Estimates, from a fitted model

ML-estimated fundamental band gap [electron volts]
Ag1 Cd1 Ga1 Se3 | 1.70
CuIn$_{0.8832}$Al$_{0.0768}$Te$_{2}$ | 1.05
Co1 Se2 Sr1 | 0.96
As1 Nd1 O5 Zn1 Zr2 | 1.65
C2 K6 O1 Se1 (P$\bar{1}$) | 2.61
Rb₂AgTb₀.₈₅Sb₀.₁₅Br₆ | 3.04
K1 O6 Sc1 Te2 | 4.06
Br3 Hg1 K1 | 3.10
N2 O1 Zr2 (P6$_{3}$/mmc) | 3.04
LaDy$_{0.05}$Nd$_{0.95}$O$_{3}$ (Pnma) | 5.10
Na2 Pd1 S6 Sn2 | 1.84
Zn$_{3}$As$_{0.27}$P$_{1.73}$ | 1.26
As3 In2 Na3 | 0.85
Cl1 K3 O10 Sc6 (R3m) | 5.40
Ag$_{6}$P$_{0.99}$As$_{0.01}$S$_{5}$Br (F$\bar{4}$3m) | 1.98
LaAgTeS | 1.77
As1 Ir1 S4 | 1.55
CsSnBr$_{2.88}$Cl$_{0.12}$ | 1.85
CaCe0.77Y0.23O2.925 | 3.65
Fe1 S4 V1 (C2/m) | 0.58
Ge$_{0.23}$TePb$_{0.77}$ | 0.31
Y4MnNiSO7 | 2.41
Sr$_{0.4}$Ca$_{0.6}$Ru$_{2}$O$_{6}$ | 0.13
Ag$_{3.84}$Tl$_{0.16}$SO$_{4}$Te | 1.75
Fe$_{1.98}$Mn$_{0.02}$O$_{3}$ | 2.14
ordered Mg$_{0.5}$Zn$_{0.5}$S (I$\bar{4}$2d) | 4.21
Cs0.5K1.5PdC2 | 2.70
Bi1 Gd1 S8 V2 | 0.98
Ge1 Hg1 S4 Sr1 | 3.01
Tl2Cu2Hg3PbS9 | 1.00
Cs$_{0.9}$K$_{0.1}$S$_{3}$SmZn | 3.17
Sb$_{1.9}$Cr$_{0.1}$Te$_{3}$ | 0.26